tin nitride Sn3N4 in Fd-3m, (1 0 0)-oriented surface | ML-r2SCAN | γ_surf 1.73 J m⁻²
InBS3 in R32 | ML-r²SCAN+rVV10 | formation enthalpy -0.54 eV atom⁻¹
amorphous SiAlBaON (21.6 at.% Si, 13.7 at.% Al, 3.9 at.% Ba, 46.8 at.% O and 14 at.% N) | ML-r²SCAN+rVV10 (remark: a learned potential made the glass) | formation energy per atom (E_form) -2.62 eV atom⁻¹
Bi2NiGeO6(10-10) surface in R3 | ML-PBEsol | E_vac − E_VBM 5.18 eV
amorphous GaSrON (28.3 at.% Ga, 21.4 at.% Sr, 23.1 at.% O and 27.2 at.% N) | ML-r²SCAN+rVV10 (remark: a learned potential made the glass) | modulus of elasticity in tension 80 GPa
interface of GaN with In0.25Al0.625Ga0.125N (substrate: ZnO(0001)) | ML-HSE06 + spin-orbit coupling (remark: this method failed a lab check) | valence band offset (first layer relative to the second layer) 0.19 eV
fluorite CaF2(111)/rhombohedral KErTe2(0001) heterojunction, coincidence cell 2 | ML-r²SCAN+rVV10 with HSE06 band edges (remark: 4f levels left out) | valence band offset (film relative to the substrate) -7.25 eV
amorphous hafnium silicon barium oxide (Ba/(Hf+Si+Ba) = 0.2, Si/(Hf+Si+Ba) = 0.19) | ML-r2SCAN (remark: a learned potential made the glass) | dielectric constant κ (static) 13.9
sodium silver chloride NaAg5Cl6 in P1 | ML-r2SCAN | hole effective mass 1.66 m₀
Ba3Hg2Hf2Sb2 in C2/m, (401) surface | ML-r²SCAN+rVV10 | WF 2.91 eV
2L-NaPH2O2 | ML-r²SCAN+rVV10 (remark: this method failed a lab check) | energy per unit area required to separate the layers 0.175 J m⁻²
Ba5As2O2 in C2/m | ML-r²SCAN+U and HSE06 | clamped-ion dielectric permittivity ε(∞) 6.17
cesium actinium selenide CsAcSe2 in R-3m | ML-r2SCAN | optical dielectric constant calculated with r2SCAN 4.53
Al2Fe6Ge11B in Pmma | ML-r2SCAN | estimated energy gap 0.00 eV
cadmium calcium telluride CdCaTe2 in P-4m2 | ML-r²SCAN+rVV10 | rigidity modulus 6.2 GPa
Cd2SeTe(001) with a Ti5Sn3 overlayer | ML-r2SCAN | interface energy per unit area -0.06 J m⁻²